These calculated values have been blurred a little, so none is exact

approximate DFT-HSE06 gives indium on a lattice site (In_Si) in diamond cubic Si (Fd-3m) a (0/-1) acceptor level above the valence band of -0.36 eV.
approximate DFT-HSE06 gives a boron–indium defect pair (B_Ga–In_Ga) in wurtzite GaN a (+1/0) donor level above the valence band of -0.12 eV.
approximate DFT-HSE06 gives an interstitial hydrogen atom (H_i) in beta-Ga2O3 (remark: at or just beyond a band edge in HSE06) a (+1/-1) transition level above the valence band of 4.52 eV.
approximate DFT-HSE06 gives a calcium–tantalum defect pair (Ca_Zr–Ta_Zr) in monoclinic ZrO2 (P2_1/c) a (-1/-2) double acceptor level above the valence band of 4.97 eV.
approximate DFT-HSE06 gives a lanthanum–nitrogen defect pair (La_Zr–N_O) in ordered Hf0.5Zr0.5O2 (Pc) (alloy with ordered site occupancy) a (0/-2) transition level above the valence band of 2.23 eV.
approximate DFT-HSE06 predicts that a titanium–fluorine defect pair (Ti_Hf–F_i) in monoclinic HfO2 (remark: the host may rearrange around Ti_Hf–F_i(0); Ti_Hf–F_i can rearrange into a lower defect) has a (0/-1) acceptor level above the valence band of 1.78 eV.
approximate DFT-HSE06 predicts that a vacancy of Zn next to a vacancy of Zn in zinc-blende ZnS (F-43m) (remark: v_Zn–v_Zn can rearrange into a lower defect) has a (-2/-3) triple acceptor level above the valence band of 2.25 eV.
approximate DFT-HSE06 gives O on S's site next to interstitial H in 2H-WS2 (P63/mmc) a (+1/0) donor level above the valence band of 1.06 eV.
approximate DFT-HSE06 predicts that a tin–copper defect pair (Sn_Si–Cu_i) in low quartz (SiO2) has a (+2/+1) double donor level above the valence band of 1.82 eV.
approximate DFT-HSE06 predicts that a magnesium–silicon defect pair (Mg_Al–Si_Al) in rhombohedral perovskite LaAlO3 has a (+1/0) donor level above the valence band of 0.59 eV.
approximate DFT-HSE06 predicts that Al on Sc's site next to a vacancy of O in cubic Sc2O3 (Ia-3) has a (+2/+1) double donor level above the valence band of 3.77 eV.
approximate DFT-HSE06 predicts that N on O's site next to P on Ge's site in alpha-quartz GeO2 (P3121) has a (+1/0) donor level above the valence band of 2.69 eV.
approximate DFT-HSE06 gives a phosphorus–titanium defect pair (P_Si–Ti_Si) in β-Si3N4 (P6_3/m) (remark: some electrons of P_Si–Ti_Si(-3) may be the host's own; some electrons of P_Si–Ti_Si(-4) may be the host's own; P_Si–Ti_Si(-4) may not be converged) a (-3/-4) transition level above the valence band of 5.63 eV.
approximate DFT-HSE06 gives a magnesium–zinc defect pair (Mg_Ga–Zn_Ga) in zincblende GaAs (F-43m) (remark: Mg_Ga–Zn_Ga(-1) may not be converged) a (-1/-2) double acceptor level above the valence band of 0.44 eV.
approximate DFT-HSE06 gives an aluminum–arsenic defect pair (Al_C–As_C) in C (Fd-3m) (remark: at or just beyond a band edge in HSE06) a (0/-2) transition level above the valence band of 5.47 eV.
approximate DFT-HSE06 gives a fluorine–nitrogen defect pair (F_O–N_O) in hexagonal La2O3 (P-3m1) (remark: the host may rearrange around F_O–N_O(+6); F_O–N_O(+6) may not be converged; the host may rearrange around F_O–N_O(+5); F_O–N_O(+5) may not be converged) a (+6/+5) transition level above the valence band of 0.95 eV.
approximate DFT-HSE06 predicts that a fluorine–nitrogen defect pair (F_O–N_O) in c-In2O3 has a (+3/+2) triple donor level above the valence band of 0.83 eV.
approximate DFT-HSE06 gives an oxygen–yttrium divacancy (V_O–V_Y) in cubic Y2O3 (Ia-3) a (-2/-3) triple acceptor level above the valence band of 5.55 eV.
approximate DFT-HSE06 predicts that a silicon–vacancy defect pair (Si_Al–V_Al) in cubic AlAs (remark: Si_Al–v_Al can rearrange into a lower defect) has a (+1/0) donor level above the valence band of 0 eV.
approximate DFT-HSE06 predicts that a beryllium–vacancy defect pair (Be_Al–V_Al) in wurtzite AlN (P6_3mc) (remark: Be_Al–v_Al(+2) can rearrange into a lower defect; the host may rearrange around Be_Al–v_Al(+2); Be_Al–v_Al(+1) can rearrange into a lower defect; the host may rearrange around Be_Al–v_Al(+1); Be_Al–v_Al can rearrange into a lower defect) has a (+2/+1) double donor level above the valence band of 1.01 eV.